Estimates, from a fitted model

For each compound: ML-estimated formation enthalpy [eV/atom]; ML-estimated atomic volume [Å³/atom]
Zr₆.₁₂Th₀.₁Mn₀.₇₃Te₂.₀₅ -0.64 21.7
Na₁₆PuGe₂Se₁₄ -1.19 25.7
Th₃Fe -0.09 27.1
Tb2.9Th0.1Co5O12 -2.35 10.81
Y₂.₉₂Th₀.₀₈Fe₅O₁₂ -2.60 11.90
NpPd₂ -0.65 18.50
USO₅ -2.40 14.90
Na₄U₂H₂O₉ -2.49 13.38
Ba₂ThPbO₆ -2.84 16.77
CaThO₃ -3.74 15.24
PaF5 -3.88 15.37
ThTi₂S₆ -1.68 20.8
K₂PuSe₃ -1.61 31.6
NpCl2 -2.22 25.6
CeTh₂O₆ -4.05 14.19
UV₂ -0.01 17.01
NpF₂ -3.68 15.34
UAl₀.₂N₄.₈ (No. 191) -0.33 14.98
Th₀.₂₅Ce₀.₇₅O₂ -3.90 13.59
Rb₁₂U₃Mn₂V₂O₂₂ -2.58 18.09
Pu₅Ru₂ -0.28 22.9
Y₆PuMn₆BaO₂₄ -2.99 11.73
Ce₀.₉₄U₀.₀₆ -0.05 32.2
Yb₂Th₂O₇ -3.94 14.12
ZnUO4 -2.77 12.89
Dy3Th3Sb7 -1.16 29.3
INpO₄ -2.19 17.91
Th2AgCl5 -1.93 26.4
Na₇Th₃SnN₇ -0.83 16.27
Cr₂UTe₆ -0.54 26.8
Ge4U -0.30 19.06